# Predictions of a model fitted to DFT (not calculations)

KRbS (P4/nmm); ML-r2SCAN and r2SCAN+rVV10; electronic dielectric constant 3.1
Bi₃Mg₆As (Ia-3); ML-DFT (r2SCAN); electronic dielectric constant 10
Nd(NH₂SO₃)₃·2H₂O (P-1); ML-r2SCAN and r2SCAN+rVV10; electronic dielectric constant 2.5
TaTmSr₂O₆ (P2₁/c); ML-DFT (r2SCAN); ε_elec from r2SCAN 4.1
GaNaTe₂ (Pmc2₁); ML-DFT (r2SCAN); ε_elec from r2SCAN 6.4
Mn2TeCl2 (P-3m1); ML-HSEsol; electronic dielectric constant 5.2
V₂SrO₄F₄ (P-62c); ML-DFT (r2SCAN); electronic dielectric constant 3.2
Ba2YInO5 (Cmc21); ML-hybrid DFT (HSE06); electronic dielectric constant 3.8
AlBiBa₂S₅ (Pnma); ML-r2SCAN and r2SCAN+rVV10; electronic dielectric constant 5.3
Cs₄SiTe₄ (P-43m); ML-r2SCAN and r2SCAN+rVV10; electronic dielectric constant 4.0
Zr8NbSi7O32 (I-4); ML-DFT (r2SCAN); electronic dielectric constant 4.3
MgGe₂O₅ (Pbam); ML-DFT (r2SCAN); ε_elec from r2SCAN 3.5
Na₃TlN₄O₁₂ (R32); ML-DFT (r2SCAN); ε_elec from r2SCAN 2.5
CaLaAuTe3 (Cmcm); ML-DFT (r2SCAN); electronic dielectric constant 9
Pb₆Os₂I₂₁Cl₁₁ (P-1); ML-r2SCAN and r2SCAN+rVV10; electronic dielectric constant 6.6
Pb₃Sr₄Ba₂O₁₂ (Cm); ML-DFT (r2SCAN); ε_elec from r2SCAN 4.6
CoLi₂SiO₄ (Pc); ML-hybrid DFT (HSE06); electronic dielectric constant 2.8
Bi₃Zn₁₅SbSe₁₈S₃ (P-1); ML-hybrid DFT (HSE06); electronic dielectric constant 7.3
InAsF₆ (R-3); ML-DFT (r2SCAN); electronic dielectric constant 2.5
tetragonal PtS; ML-hybrid DFT (HSE06); electronic dielectric constant 10
SnIn₂SrO₆ (C2); ML-DFT (r2SCAN); electronic dielectric constant 3.7
NaRuAlS3 (C2/c); ML-DFT (r2SCAN); electronic dielectric constant 8
Ba2PtF7 (C2/c); ML-hybrid DFT (HSE06); electronic dielectric constant 2.6
MnBiGeO₅ (R3m); ML-r2SCAN+U and HSE06; electronic dielectric constant 4.9